Estimated by a model fitted to DFT

Calculations on Si atom at an interstitial site in charge state +4 in C (diamond-cubic) with estimated HSE06 yield a long-range migration barrier of 3.21 eV.

Calculations on a complex of an extra, interstitial beryllium atom and a S_i interstitial in zinc-blende ZnS with ML-predicted HSE06 (remark: shallow levels aren't counted) yield a (+2/0) level measured from the valence band maximum of 2.03 eV.

Calculations on S substituting for O paired with Al occupying one La site at nearest-neighbour distance in hexagonal La2O3 with ML-HSE06 (remark: shallow levels aren't counted) yield a transition level above valence band (+8/+6) of 0.47 eV.

Calculations on a nearest-neighbor pair of Cu in place of one Ge atom and Ag replacing a Ge atom in rutile GeO2 (space group P42/mnm) with surrogate HSE06 yield a binding energy (positive if they attract) (Ag_Ge(0) + Cu_Ge(-1) → Ag_Ge–Cu_Ge(-1)) of 1.06 eV.

With surrogate HSE06, we obtain for the first-neighbour pair formed by the Fe interstitial and one Fe atom in an interstitial position in silicon (remark: shallow levels aren't counted) a ε(+1/0) − E_V of 0.73 eV.

Calculations on As migration by the vacancy mechanism in Y3Al5O12 (space group Ia-3d) (garnet, on O's site, paired with a vacancy of O, charge +3) with estimated HSE06 yield a kinetic barrier to long-range diffusion of 2.04 eV.

Calculations on the first-neighbour pair formed by substitutional Ta on the Ti site and P on the Ti sublattice in tetragonal SrTiO3 (space group I4/mcm) with ML-HSE06 (remark: shallow levels aren't counted) yield a CBM-referenced depth of ε(+2/0) of 0.12 eV.

Calculations on the V_O-C_i pair in alpha-quartz SiO2 (space group P3221) with estimated HSE06 yield a binding energy with pair and constituents neutral of 2.25 eV.

Calculations on the nearest-neighbour configuration of the In-on-Ga substitution and a single Lu atom replacing Ga in wurtzite GaN (space group P63mc) with surrogate HSE06 yield a binding energy (positive if they attract) (In_Ga(0) + Lu_Ga(0) → In_Ga–Lu_Ga(0)) of -0.04 eV.

Calculations on a vacancy of Hf next to interstitial vanadium (V, which isn't a vacancy) in HfO2 (space group Pca21) with ML-HSE06 hybrid DFT yield a pairing energy for (V(Hf)-vanadium(i))••• formed from V(Hf)× + vanadium(i)••• (positive means attraction) of 2.36 eV.

With ML-predicted HSE06, we obtain for the Be_Al-Ta_Al pair in alpha-Al2O3 (space group R-3c) a neutral complex dissociation energy of 5.53 eV.

With estimated HSE06, we obtain for Si_O + V_O complex with charge 0 in Ga2O3 (space group C2/m) (β-phase) a migration barrier of 3.1 eV.

With ML-estimated HSE06, we obtain for Cu replacing a Hf atom next to Te at an O site in hafnon, HfSiO4 a pair binding energy (Cu_Hf(0) + Te_O(+3) → Cu_Hf–Te_O(+3)) of 4.75 eV.

With surrogate HSE06, we obtain for Sn occupying one Ge site next to an interstitial K atom in SiGe, ordered as zinc blende (the real alloy is random) a binding energy for Sn_Ge(0) + K_i(+1) → Sn_Ge–K_i(+1) of 0.11 eV.

Calculations on Mo migration by the vacancy mechanism in CoSi2 (space group Fm-3m) (fluorite-type, on Si's site, paired with a vacancy of Si) with surrogate r2SCAN yield a migration barrier of 2.02 eV.

Calculations on mobile interstitial Cl, q = +3 in TiO2 (space group I41/amd) (anatase) with ML-r2SCAN yield a migration barrier of 1.46 eV.